Y4Ti6SnBi2Pt4 (space group P-1) | ML-r2SCAN | resistivity times mean free path along best axis 28.9 ×10⁻¹⁶ Ω m²
MoRu2MgAl4 (space group R-3m) | ML-r2SCAN | resistivity times mean free path along best axis 15.5 ×10⁻¹⁶ Ω m²
BaNb6Sn2 (space group P4/mmm) | ML-r2SCAN | resistivity times mean free path along best axis 14.7 ×10⁻¹⁶ Ω m²
CuPt5Pr8 (space group I-4) | ML-r2SCAN | resistivity times mean free path along best axis 27.0 ×10⁻¹⁶ Ω m²
Mg5Pd (space group P4/mmm) | ML-r2SCAN | resistivity times mean free path along best axis 11.3 ×10⁻¹⁶ Ω m²
Sn2Ni10AlTaSc (space group P3) | ML-r2SCAN | resistivity times mean free path along best axis 19.9 ×10⁻¹⁶ Ω m²
Ti2Pb3O6 (space group Immm) | ML-r²SCAN+U | resistivity times mean free path along best axis 29.2 ×10⁻¹⁶ Ω m²
Be21P8Pd32Pt3 (space group P1) | ML-r2SCAN | resistivity times mean free path along best axis 18.1 ×10⁻¹⁶ Ω m²
GaSr4Ca (space group P4/mmm) | ML-r2SCAN | resistivity times mean free path along best axis 27.1 ×10⁻¹⁶ Ω m²
Bi3Sr4Ba8Se6 (space group R-3m) | ML-r²SCAN+rVV10 | resistivity times mean free path along best axis 121 ×10⁻¹⁶ Ω m²
TmPtIn (space group P-62m) | ML-r2SCAN | resistivity times mean free path along best axis 9.2 ×10⁻¹⁶ Ω m²
Ni2RhYGe2 (space group P-3m1) | ML-r2SCAN | resistivity times mean free path along best axis 10.0 ×10⁻¹⁶ Ω m²
AlIr4Y2Ge3 (space group P-4m2) | ML-r2SCAN | resistivity times mean free path along best axis 12.3 ×10⁻¹⁶ Ω m²
PtTiMnNi (space group Pmmm) | ML-r2SCAN | resistivity times mean free path along best axis 9.8 ×10⁻¹⁶ Ω m²
Dy3SrSi4 (space group Pmmn) | ML-r2SCAN | resistivity times mean free path along best axis 16.8 ×10⁻¹⁶ Ω m²
AlB2N2 (space group P4/mbm) | ML-r2SCAN | resistivity times mean free path along best axis 14.9 ×10⁻¹⁶ Ω m²
Ca3Zn7Rh5 (space group Fmmm) | ML-r2SCAN | resistivity times mean free path along best axis 16.9 ×10⁻¹⁶ Ω m²
RhLa6Te5 (space group C2/m) | ML-r²SCAN+rVV10 | resistivity times mean free path along best axis 40.9 ×10⁻¹⁶ Ω m²
Ga6ScCa6Ge3 (space group Pm) | ML-r2SCAN | resistivity times mean free path along best axis 25.0 ×10⁻¹⁶ Ω m²
YAu4Cd2 (space group I4/mmm) | ML-r2SCAN | resistivity times mean free path along best axis 13.0 ×10⁻¹⁶ Ω m²
La3Y4SiSnAu3 (space group Cm) | ML-r2SCAN | resistivity times mean free path along best axis 31.0 ×10⁻¹⁶ Ω m²
WZn12Ge3 (space group Pmmm) | ML-r2SCAN | resistivity times mean free path along best axis 13.8 ×10⁻¹⁶ Ω m²
Sr6Ga5SbIrRh2 (space group R3m) | ML-r2SCAN | resistivity times mean free path along best axis 27.1 ×10⁻¹⁶ Ω m²
SnZr2Mg (space group I4/mmm) | ML-r2SCAN | resistivity times mean free path along best axis 12.4 ×10⁻¹⁶ Ω m²
Rh6Sr6O17 (space group Immm) | ML-r2SCAN | resistivity times mean free path along best axis 25.1 ×10⁻¹⁶ Ω m²
Ba3Ca3InGa2 (space group Cmcm) | ML-r2SCAN | resistivity times mean free path along best axis 33.1 ×10⁻¹⁶ Ω m²
Hf4Ag8Hg11Pt2S3 (space group C2/m) | ML-r²SCAN+rVV10 | resistivity times mean free path along best axis 19.2 ×10⁻¹⁶ Ω m²
SrPt4In6 (space group P-6m2) | ML-r2SCAN | resistivity times mean free path along best axis 10.2 ×10⁻¹⁶ Ω m²
Ir3La2Si (space group R-3m) | ML-r2SCAN | resistivity times mean free path along best axis 10.0 ×10⁻¹⁶ Ω m²
Ga6Sr2Sm (space group Immm) | ML-r2SCAN | resistivity times mean free path along best axis 20.0 ×10⁻¹⁶ Ω m²
ZnAuBa3 (space group P21/m) | ML-r2SCAN | resistivity times mean free path along best axis 27.8 ×10⁻¹⁶ Ω m²
VCo2Te6 (space group C2/m) | ML-r²SCAN+rVV10 | resistivity times mean free path along best axis 25.3 ×10⁻¹⁶ Ω m²